ML-r2SCAN+rVV10 predicts that ScAl$_3$(111) [Pm$\bar{3}$m] covered by BaF$_2$(111) [Fm$\bar{3}$m] (remark: this method failed a lab check) has an interface separation energy of 0.82 J/m².
ML-DFT (r2SCAN) predicts that tetragonal Zn$_2$PtMn [P4/mmm, #123] has a shear elastic modulus of 59 GPa.
ML-DFT (r2SCAN) gives cubic magnesium orthotitanate [Fd$\bar{3}$m, #227] a direction-averaged coefficient of linear thermal expansion (CLTE) at 300 K of 6.9 ×10⁻⁶ K⁻¹.
ML-DFT (r2SCAN) gives orthorhombic Au$_2$Cu$_2$In$_2$Al$_5$La$_2$ [Immm, #71] an estimated band-gap energy of 0.00 eV.
ML-r2SCAN with HSE06 band edges predicts that the LaPb$_3$/N-terminated diamond(111) interface (remark: this method failed a lab check) has a Schottky barrier to the conduction band of 0.76 eV.
ML-r2SCAN+rVV10 predicts that MgIn2Te2S2 [P1] (remark: without LO-TO splitting) has a highest phonon wavenumber at q = 0 (without LO–TO splitting) of 340 cm^-1.
ML-r2SCAN+rVV10 gives As$_2$Se$_3$(010) [P2$_1$/c] covered by WS$_2$(0001) [P6$_3$/mmc] (remark: this method failed a lab check) an interface separation energy of 0.27 J/m².
ML-DFT (r2SCAN) predicts that monoclinic strontium hexahydroxozincate [P2$_1$, #4] (remark: without LO-TO splitting) has a highest phonon wavenumber at q = 0 (without LO–TO splitting) of 3775 cm^-1.
ML-DFT (r2SCAN) gives tetragonal Rh$_3$V$_2$Nb [P4/mmm, #123] a shear elastic modulus of 101 GPa.
ML-DFT (r2SCAN) gives the (101) face of tetragonal Ta$_2$Ac$_3$N$_5$Se$_2$ [I4/mmm, #139] (from the bulk band edges) an E$_{vac}$ − E$_{VBM}$ of 3.85 eV.
ML-DFT (r2SCAN) predicts that triclinic CoMg$_6$Si$_2$ [P1, #1] has a plasma frequency ω$_p$ of 2.76 eV.
ML-DFT (r2SCAN) predicts that the (111) face of orthorhombic Ni$_2$Bi [Fddd, #70] has a workfunction of 4.10 eV.
ML-DFT (r2SCAN) gives the (031) face of orthorhombic RhNb$_2$B$_2$ [Pnnm, #58] a specific surface energy of 2.83 J/m².
ML-hybrid DFT (HSE06) gives rhombohedral YbBiS$_2$ [R$\bar{3}$m, #166] an estimated band-gap energy of 0.00 eV.
ML-hybrid DFT (HSE06) gives trigonal Pt$_6$Y$_3$Sr$_3$O$_{20}$ [P$\bar{3}$1m, #162] an estimated band-gap energy of 0.00 eV.
ML-r2SCAN+rVV10 gives Fd-3m LaMg2(110) on Pm-3m NbO(100), fit 2 (remark: this method failed a lab check) an interface separation energy of 2.41 J/m².